Estimates, from a fitted model

For each compound: ML-estimated ΔH_f [eV atom⁻¹]; ML-estimated volume per atom [Å³]; ML-estimated melting temperature [K]
O₂₀P₅SmW₂ = -2.52 13.43 1187
Pb$_{2}$Nb$_{2}$O$_{7}$ = -2.28 14.38 1496
MgPt = -0.80 15.41 1973
Tb$_{2}$CrO$_{6}$ (space group C2/c, no. 15) = -3.00 12.86 1752
Be$_{2}$Cu = -0.13 9.16 1451
PrRbF$_{4}$ = -3.96 16.63 1272
Li$_{3}$PS$_{2}$O$_{2}$ = -1.92 14.38 1061
Tl2ReBr6 = -0.73 30.5 754
K$_{6}$Be$_{2}$Cu$_{3}$F$_{16}$ = -2.82 13.77 1022
NiO$_{4}$Tl$_{2}$ = -0.94 12.75 1294
RbCsSe = -1.32 42.5 937
Ag$_{0.15}$Te$_{0.85}$ = -0.03 30.6 645
MnMo$_{2}$H$_{4}$N$_{4}$ = -0.31 9.08 1115
Li2Zn6Pb3O10 = -1.59 13.79 1264
Pr$_{11}$O$_{20}$ = -3.43 14.10 2454
V$_{2}$Mg$_{2}$S$_{7}$ = -1.07 20.7 1157
Tb$_{2}$SiO$_{5}$ = -3.71 13.35 2239
In$_{4}$SiO$_{4}$ = -1.67 17.98 1015
Ba$_{2}$NCl = -1.63 27.5 1411
Nb$_{2}$S$_{5}$ = -0.98 20.0 1345
CsAuF4 = -1.88 20.1 638
AlC$_{8}$ClO$_{8}$ = -0.91 16.33 631
V0.95Nb0.05C0.876 = -0.58 9.63 2823
AlTlO3 = -2.08 10.79 1569
Ba$_{0.25}$Co$_{0.75}$O = -1.68 14.18 1632
LaPd$_{11}$ = -0.26 16.09 1744
Ga15B = -0.03 18.30 443
Ho$_{2}$MnBaO$_{6}$ (space group P2$_{1}$/c, no. 14) = -3.24 13.19 2160
Ir$_{2}$Co = 0.02 13.24 2041
Cs$_{2}$Ag$_{2}$Nb$_{3}$Br$_{19}$ = -1.11 31.7 687
LuSiIrPd = -1.01 16.27 2032
Rb$_{4}$LiLuCoCl$_{10}$ = -2.11 27.2 831